{"formula": "DyIn2Pt3", "sg": "P4/mmm", "xc": "ML-DFT-r2SCAN", "intrinsic resistivity at 300 K [uOhm cm]": 16.0}